Machine-learning estimates (not first-principles results).

- Zn4CoS5 (I-4), Co on S's site, in the growth that favours it most: ML-r2SCAN with HSE06 band edges (remark: further charges may be stable) energy of defect formation with the Fermi level at the gap centre 3.02 eV
- AcInO3 (Pnma), H at an interstitial site: an ML model of the study of a defect (r2SCAN, against HSE06's band edges) (remark: further charges may be stable) mid-gap defect formation energy in the most favourable chemical-potential limit 0.57 eV
- TeSO4 (Cc), N incorporated on the O sublattice: an ML model of the study of a defect (r2SCAN, against HSE06's band edges, with one trapped carrier's self-interaction removed) (remark: further charges may be stable) mid-gap defect formation energy in the most favourable chemical-potential limit 2.74 eV
- SbO(AsO4) (P212121), Na at an interstitial site, at the defect's most favorable μ limit: ML-r2SCAN with HSE06 band edges (remark: further charges may be stable) energy of defect formation with the Fermi level at the gap centre -0.43 eV
- CuGa3As2Te2 (P-4m2), Mg incorporated on the Cu sublattice, at the defect's most favorable μ limit: ML-r2SCAN+rVV10 with HSE06 band edges (remark: further charges may be stable) energy of defect formation with the Fermi level at the gap centre 0.72 eV
- NiO2 (P-3m1), Pt on Ni's site: an ML model of the study of a defect (r2SCAN+rVV10, against HSE06's band edges, with one trapped carrier's self-interaction removed) (remark: further charges may be stable) mid-gap defect formation energy in the most favourable chemical-potential limit 0.60 eV
- CdZnS2 (P-4m2), S-on-Zn antisite, at the defect's most favorable μ limit: ML-r2SCAN+rVV10 with HSE06 band edges (remark: further charges may be stable) energy of defect formation with the Fermi level at the gap centre 2.04 eV
- BaSr3Ti4O12 (P4/mmm), H at an interstitial site: an ML model of the study of a defect (r2SCAN, against HSE06's band edges) (remark: further charges may be stable) mid-gap defect formation energy in the most favourable chemical-potential limit 0.33 eV
- LiSm2YTe5 (Immm), native Y interstitial, at the defect's most favorable μ limit: ML-r2SCAN+rVV10 with HSE06 band edges (remark: further charges may be stable) energy of defect formation with the Fermi level at the gap centre 0.09 eV
- InAsS4 (I-4), native S interstitial, at the defect's most favorable μ limit: ML-r2SCAN with HSE06 band edges (remark: further charges may be stable) energy of defect formation with the Fermi level at the gap centre 0.94 eV
- sinoite (disilicon dinitride oxide), H at an interstitial site: an ML model of the study of a defect (r2SCAN, against HSE06's band edges) (remark: further charges may be stable) mid-gap defect formation energy in the most favourable chemical-potential limit 2.11 eV
- HfSnS3 (Pnma), Gd on Hf's site, in the growth that favours it most: ML-r2SCAN+rVV10 with HSE06 band edges (remark: further charges may be stable) energy of defect formation with the Fermi level at the gap centre 0.36 eV
- CaMgB14 (Imma), V on B's site, in the growth that favours it most: ML-r2SCAN with HSE06 band edges (remark: further charges may be stable) energy of defect formation with the Fermi level at the gap centre 4.88 eV
- SiSe2 (silicon diselenide) (Ibam), P incorporated on the Si sublattice: an ML model of the study of a defect (r2SCAN+rVV10, against HSE06's band edges) (remark: further charges may be stable) mid-gap defect formation energy in the most favourable chemical-potential limit 0.91 eV
- Zr2Ni2GaSb (I-42d), P at an interstitial site: an ML model of the study of a defect (r2SCAN, against HSE06's band edges) (remark: further charges may be stable) mid-gap defect formation energy in the most favourable chemical-potential limit 2.97 eV
- HfTl2Bi2Pb5S11 (Pmc21), Pb vacancy, at the defect's most favorable μ limit: ML-r2SCAN with HSE06 band edges (remark: further charges may be stable) energy of defect formation with the Fermi level at the gap centre 0.32 eV
- Ti2(BaO4)(OH)2 (C2/c), native O interstitial, at the defect's most favorable μ limit: ML-r2SCAN with HSE06 band edges (remark: further charges may be stable) energy of defect formation with the Fermi level at the gap centre 1.74 eV
- YBi7S12 (P21/m), Y vacancy, at the defect's most favorable μ limit: ML-r2SCAN+rVV10 with HSE06 band edges (remark: further charges may be stable) energy of defect formation with the Fermi level at the gap centre 1.00 eV
- stannite-type Cu2CdGeTe4, N incorporated on the Te sublattice, at the defect's most favorable μ limit: ML-r2SCAN+rVV10 with HSE06 band edges (remark: further charges may be stable) energy of defect formation with the Fermi level at the gap centre 2.81 eV
- Be2TiO4 (P4122), Ti-on-Be antisite, at the defect's most favorable μ limit: ML-r2SCAN with HSE06 band edges (remark: further charges may be stable) energy of defect formation with the Fermi level at the gap centre -2.18 eV
- Cu2SiO4 (Pc), H at an interstitial site, at the defect's most favorable μ limit: ML-r2SCAN with HSE06 band edges (remark: further charges may be stable) energy of defect formation with the Fermi level at the gap centre 0.82 eV
- V2O5 (Cc), F on O's site, in the growth that favours it most: ML-r2SCAN with HSE06 band edges (remark: further charges may be stable) energy of defect formation with the Fermi level at the gap centre -0.77 eV
- Ge2As2S7 (Pna21), F incorporated on the S sublattice, at the defect's most favorable μ limit: ML-r2SCAN+rVV10 with HSE06 band edges (remark: further charges may be stable) energy of defect formation with the Fermi level at the gap centre 1.18 eV
- AgZnGaSe3 (Cm), Li incorporated on the Zn sublattice, at the defect's most favorable μ limit: ML-r2SCAN+rVV10 with HSE06 band edges (remark: further charges may be stable) energy of defect formation with the Fermi level at the gap centre -0.01 eV